Estimated by a model fitted to DFT

According to ML-r2SCAN+rVV10, Fm-3m ZrC(100) on Pnma SrCaGe(100) (remark: this method failed a lab check: work of separation) has a work per unit area to separate the interface into two free surfaces of 0.93 J m-2.
According to ML-r2SCAN+rVV10, rhombohedral NaTmS2(10-14) covered by bcc Ta(110) (remark: this method failed a lab check: work of separation) has a work per unit area to separate the interface into two free surfaces of 1.85 J m-2.
At the ML-r2SCAN+rVV10 level, tetragonal NiF2(100) covered by cubic SrMg(100) (remark: this method failed a lab check: work of separation) shows a work per unit area to separate the interface into two free surfaces of 0.99 J m-2.
At the ML-r2SCAN+rVV10 level, fcc Pt(100) covered by trigonal SiTe2(10-10) shows a work per unit area to separate the interface into two free surfaces of 2.92 J m-2.
At the ML-r2SCAN+rVV10 level, bcc Li(110) covered by fcc Al(100) shows a work per unit area to separate the interface into two free surfaces of 1.79 J m-2.
At the ML-r2SCAN+rVV10 level, fluorite CaF2(111) covered by tetragonal PdHg(110) (remark: this method failed a lab check: work of separation) shows a work per unit area to separate the interface into two free surfaces of 0.3 J m-2.
At the ML-r2SCAN+rVV10 level, Pnma Ni2Si(001) on Fm-3m RbBr(100) (remark: this method failed a lab check: work of separation) shows a work per unit area to separate the interface into two free surfaces of 0.63 J m-2.
According to ML-r2SCAN+rVV10, the interface between Zr(0001) and W5Si3-type W5Si3(101) (remark: this method has passed no lab check, and failed one on pairs that react) has a reversible work per unit area to separate the interface into two free surfaces of 4.46 J m-2.
At the ML-r2SCAN+rVV10 level, rhombohedral NaYS2(10-11) covered by hexagonal MoC(10-10) (remark: this method failed a lab check: work of separation) shows a work per unit area to separate the interface into two free surfaces of 0.46 J m-2.
At the ML-r2SCAN+rVV10 level, I4/mmm TiH2(112) on P21/c As2Se3(010) (remark: this method failed a lab check: work of separation) shows a work per unit area to separate the interface into two free surfaces of 1.14 J m-2.
According to ML-r2SCAN+rVV10, rhombohedral NaYS2(10-11) covered by hexagonal PtSn(10-11) (remark: this method failed a lab check: work of separation) has a work per unit area to separate the interface into two free surfaces of 1.37 J m-2.
According to ML-r2SCAN+rVV10, monoclinic TiS3(10-1) covered by cubic BAs(110) has a work per unit area to separate the interface into two free surfaces of 0.9 J m-2.